Estimated by a model fitted to DFT

{"compound": "monoclinic ordered Hf₀.₅Zr₀.₅O₂", "space_group": "Pc", "system": "arsenic diffusing interstitially, ordered ferroelectric, +3 charge state", "method": "ML-estimated r²SCAN", "migration barrier [eV]": 2.1}